Within ML-r2SCAN+rVV10, amorphous gallium lanthanum titanium oxide (La/(Ga+La+Ti) = 0.16, Ti/(Ga+La+Ti) = 0.09) (remark: a learned potential made the glass) is found to have a mass density (ρ) of 5.29 g/cm3.
amorphous Ti62Al38 oxide was studied in ML-r2SCAN+rVV10 (remark: a learned potential made the glass), where its mass density (ρ) equals 3.69 g/cm3.
Within ML-r2SCAN+rVV10, amorphous Hf66Sc26La8 oxynitride with 35% N (remark: a learned potential made the glass) is found to have a mass density (ρ) of 8.17 g/cm3.
amorphous Sb91Ti9 oxide was studied in ML-r2SCAN+rVV10 (remark: a learned potential made the glass), where its mass density (ρ) equals 5.55 g/cm3.
a-SiAlBON (26.7 at.% Si, 6.9 at.% Al, 6.9 at.% B, 31 at.% O and 28.6 at.% N) was studied in ML-r2SCAN+rVV10 (remark: a learned potential made the glass), where its mass density (ρ) equals 2.66 g/cm3.
amorphous aluminum titanium oxide (Ti/(Al+Ti) = 0.43) was studied in ML-r2SCAN+rVV10 (remark: a learned potential made the glass), where its mass density (ρ) equals 3.55 g/cm3.
Within ML-r2SCAN+rVV10, a-Te-S-Sb (26 at.% S and 12 at.% Sb, balance Te) (remark: a learned potential made the glass) is found to have a mass density (ρ) of 5.13 g/cm3.
Within ML-r2SCAN+rVV10, amorphous Zr51Ti29La20 oxide (remark: a learned potential made the glass) is found to have a mass density (ρ) of 5.28 g/cm3.
amorphous Ge24Si10S25Te41 was studied in ML-r2SCAN+rVV10 (remark: a learned potential made the glass), where its mass density (ρ) equals 4.25 g/cm3.
Within ML-r2SCAN+rVV10, amorphous silicon calcium zirconium oxide (Ca/(Si+Ca+Zr) = 0.43, Zr/(Si+Ca+Zr) = 0.09) (remark: a learned potential made the glass) is found to have a mass density (ρ) of 3.01 g/cm3.
Within ML-r2SCAN+rVV10, amorphous Ge67Sb9Sn6Te18 (remark: a learned potential made the glass) is found to have a mass density (ρ) of 5.56 g/cm3.
Within ML-r2SCAN+rVV10, amorphous Ge28As32S22Se18 (remark: a learned potential made the glass) is found to have a mass density (ρ) of 4.13 g/cm3.
amorphous Al76Sc24 oxynitride with 50% N was studied in ML-r2SCAN+rVV10 (remark: a learned potential made the glass), where its mass density (ρ) equals 3.25 g/cm3.
Within ML-r2SCAN+rVV10, amorphous Hf45Ba22W18Al15 oxide (remark: a learned potential made the glass) is found to have a mass density (ρ) of 6.85 g/cm3.
Within ML-r2SCAN+rVV10, amorphous zinc zirconium indium oxide (Zr/(Zn+Zr+In) = 0.16, In/(Zn+Zr+In) = 0.1) (remark: a learned potential made the glass) is found to have a mass density (ρ) of 5.70 g/cm3.
Within ML-r2SCAN+rVV10, amorphous aluminum strontium hafnium yttrium oxide (Sr/(Al+Sr+Hf+Y) = 0.27, Hf/(Al+Sr+Hf+Y) = 0.27, Y/(Al+Sr+Hf+Y) = 0.17) (remark: a learned potential made the glass) is found to have a mass density (ρ) of 5.61 g/cm3.